# Learned estimates of DFT results for known or invented materials (not simulated directly)

[ML-HSE06] MgSrTe2 (space group C2221): estimated E_gap = 2.49 eV